Within ML-r2SCAN+rVV10, Sr2S2Bi2As (I4/mmm) is found to have a real dielectric function ε_1(633 nm) of -1.4.
Within ML-r2SCAN+rVV10, CoSi6Po2Mo3 (C2/m, #12) is found to have a real dielectric function ε_1(633 nm) of 14.9.
Within ML-r²SCAN, LaZr4Zn5 (R-3c, #167) is found to have a real dielectric function ε_1(633 nm) of 1.5.
Within ML-r²SCAN, NdOsB4 (Pbam, #55) is found to have a real dielectric function ε_1(633 nm) of 9.7.
Within ML-r²SCAN, ordered Ta0.2Nb0.8Ru (P4/mmm, #123) is found to have a real dielectric function ε_1(633 nm) of 10.8.
Within ML-r²SCAN, La2IrRh2 (Cmce, #64) is found to have a real dielectric function ε_1(633 nm) of 3.3.
Within ML-r²SCAN, NbPd8 (I4/mmm, #139) is found to have a real dielectric function ε_1(633 nm) of -4.3.
Pt4Au (I4/m) was studied in ML-r²SCAN, where its real dielectric function ε_1(633 nm) equals -20.9.
Sr2Ag4SiBi3 (Im-3m) was studied in ML-r2SCAN+rVV10, where its real dielectric function ε_1(633 nm) equals 6.9.
ordered Hf1.5Zr0.5N (Amm2, #38) was studied in ML-r²SCAN, where its real dielectric function ε_1(633 nm) equals 3.6.
Within ML-r2SCAN+rVV10, Ac2YP3 (P6_3/mmc, #194) is found to have a real dielectric function ε_1(633 nm) of 8.9.
HfOsRuGa (F-43m) was studied in ML-r²SCAN, where its real dielectric function ε_1(633 nm) equals 12.6.
La2Pt4Ga3Sb (P-4m2, #115) was studied in ML-r²SCAN, where its real dielectric function ε_1(633 nm) equals -5.3.
LaNi2Ir (P42/mcm) was studied in ML-r²SCAN, where its real dielectric function ε_1(633 nm) equals -0.9.
AgPd2Ga2 (P4/mbm, #127) was studied in ML-r²SCAN, where its real dielectric function ε_1(633 nm) equals -0.1.
Within ML-r2SCAN+rVV10, Y4Sb3 (R-3m, #166) is found to have a real dielectric function ε_1(633 nm) of 5.4.
ordered TbTa0.5Nb1.5Pt (P3m1, #156) was studied in ML-r²SCAN, where its real dielectric function ε_1(633 nm) equals -2.6.
Ta5Nb2Hf5 (C2/m, #12) was studied in ML-r²SCAN, where its real dielectric function ε_1(633 nm) equals -6.2.
Within ML-r²SCAN, Co3Pd3Ge4 (Im-3m, #229) is found to have a real dielectric function ε_1(633 nm) of 0.6.
Within ML-r²SCAN, Ba2Sr5 (C2/m, #12) is found to have a real dielectric function ε_1(633 nm) of -7.7.
Tb6Y6Mg23 (R-3m, #166) was studied in ML-r²SCAN, where its real dielectric function ε_1(633 nm) equals -7.2.
LaYAl3 (Cmcm, #63) was studied in ML-r²SCAN, where its real dielectric function ε_1(633 nm) equals 1.5.
ordered Al0.25Ga0.75Ni2S3 (I-4, #82) was studied in ML-r2SCAN+rVV10, where its real dielectric function ε_1(633 nm) equals 3.7.
FeSc2TaS6 (Imma, #74) was studied in ML-r2SCAN+rVV10, where its real dielectric function ε_1(633 nm) equals 8.5.
Ca2PdZn6 (P-3m1, #164) was studied in ML-r²SCAN, where its real dielectric function ε_1(633 nm) equals -18.7.
VAl5 (Cm, #8) was studied in ML-r²SCAN, where its real dielectric function ε_1(633 nm) equals 3.9.
Within ML-r²SCAN, Ba3Pd7Y2 (R-3m) is found to have a real dielectric function ε_1(633 nm) of 2.2.
Pd8Ni2Al (C2/m, #12) was studied in ML-r²SCAN, where its real dielectric function ε_1(633 nm) equals -12.3.
KNaMnSe3 (P-1, #2) was studied in ML-r2SCAN+rVV10, where its real dielectric function ε_1(633 nm) equals 4.5.
Ba6La6Cu4NiSn13 (R3m, #160) was studied in ML-r²SCAN, where its real dielectric function ε_1(633 nm) equals 4.5.
CaCoPd6Au5 (Cmmm, #65) was studied in ML-r²SCAN, where its real dielectric function ε_1(633 nm) equals -6.0.
Within ML-r²SCAN, Sr9Sn2Pt27Au6 (P2_1, #4) is found to have a real dielectric function ε_1(633 nm) of -4.8.